Rough figures, taken from calculations and perturbed at random.

With the approximate r2SCAN functional, the upper bound on the migration barrier (in all three dimensions) for Pd migration by the interstitial mechanism in GeO2 (P42/mnm, rutile, charge +2) works out to about 1.83 eV.
The entry for vacancy-mediated Ge diffusion on the Ni sublattice in orthorhombic NiSi (#62, orthorhombic) records the approximate r2SCAN upper bound on the migration barrier (in all three dimensions) as 2.66 eV.
The short answer is that the approximate r2SCAN upper bound on the migration barrier (within the (2 0 -1) plane) for S hopping between interstitial positions in monoclinic Ga$_{2}$O$_{3}$ (#12, β-phase, neutral) is about 2.40 eV.
[approximate r2SCAN] The upper bound on the migration barrier (in all three dimensions) for In hopping between interstitial positions in hexagonal BeO (#186, wurtzite, +3 charge state) (remark: In r2SCAN a form with the displaced host atom further from the guest, or the host further rearranged, lies up to 0.2 eV below the lowest compact form) is 2.19 eV.
With approximate r2SCAN, the upper bound on the migration barrier (in all three dimensions) for Ni migration by the interstitial mechanism in YOF (R-3m, rhombohedral, charge +2, unpaired electrons: 2) (remark: In r2SCAN the search met a form with two or more host atoms on other elements' sites, 2.5 eV under the path's top) is about 3.2 eV.
For the upper bound on the migration barrier (in all three dimensions) for Ge hopping between interstitial positions in monoclinic InGaZnO$_{4}$ (#10, ordered crystalline, +2 charge state), the approximate r2SCAN value is about 3.7 eV.
The table lists the approximate r2SCAN upper bound on the migration barrier (in all three dimensions) for vacancy-mediated La diffusion on the Zr sublattice in monoclinic ZrO$_{2}$ (#14, monoclinic, -5 charge state) as 4.08 eV.
In the approximate r2SCAN description of vacancy-mediated W diffusion on the Hf sublattice in monoclinic HfO$_{2}$ (#14, monoclinic, -2 charge state) (remark: The r2SCAN search in the smaller supercell gave a path whose top lies 0.2 eV above this path's highest saddle in that same cell), the upper bound on the migration barrier (within the (1 0 0) plane) is 4.14 eV.
The short answer is that the approximate r2SCAN upper bound on the migration barrier (in all three dimensions) for Br hopping between interstitial positions in monoclinic Al$_{2}$O$_{3}$ (#12, θ-phase, +1 charge state) is 3.04 eV.
